# Machine-learning estimates for real and hypothetical materials (not simulated directly)

We ran ML-r2SCAN meta-GGA on BaS₂Zn in P3̄, No. 147 (temperature: 300) and found that its isotropic average of the lattice thermal conductivity tensor at 300 K without isotopic disorder (phonon Boltzmann equation, r2SCAN meta-GGA) is 1.3 W m⁻¹ K⁻¹.
When GeMoP₆Si in Pm, No. 6 (at 300 K) is calculated with ML-r²SCAN+rVV10, the lattice contribution to thermal conductivity in the isotopically pure limit is 34 W m⁻¹ K⁻¹.
We ran ML-r²SCAN+rVV10 on YPSe3S in P-1 (at 300 K) and found that its lattice contribution to thermal conductivity in the isotopically pure limit is 1.6 W m⁻¹ K⁻¹.
We ran ML-r2SCAN meta-GGA on AlRh₂SbTa₂ in P3m1, No. 156 (at 300 K) and found that its lattice contribution to thermal conductivity in the isotopically pure limit is 21 W m⁻¹ K⁻¹.
When LaS₃Sc in Pnma, No. 62 (temperature: 300) is calculated with ML-r2SCAN meta-GGA, the isotropic average of the lattice thermal conductivity tensor at 300 K without isotopic disorder (phonon Boltzmann equation, r2SCAN meta-GGA) is 2.4 W m⁻¹ K⁻¹.
When CuIrO₈Sb₂ in Cmmm, No. 65 (at 300 K) is calculated with ML-r2SCAN meta-GGA, the lattice contribution to thermal conductivity in the isotopically pure limit is 20 W m⁻¹ K⁻¹.
We ran ML-r²SCAN+rVV10 on Cu4Ge3Se12O in Cm (at 300 K) and found that its lattice contribution to thermal conductivity in the isotopically pure limit is 1.4 W m⁻¹ K⁻¹.
We ran ML-r2SCAN meta-GGA on GeHg₂P₄Zr in I4̄, No. 82 (at 300 K) and found that its lattice contribution to thermal conductivity in the isotopically pure limit is 1.4 W m⁻¹ K⁻¹.